{"compound": "amorphous Ge18Sb10Se44Te28", "method": "ML-r2SCAN+rVV10", "remark": "a learned potential made the glass", "Young's modulus [GPa]": 17.0}
{"compound": "BiP3Pb12Se4S14", "space_group": "P64", "method": "ML-r2SCAN+rVV10", "remark": "without LO-TO splitting", "highest zone-center phonon frequency [cm⁻¹]": 497}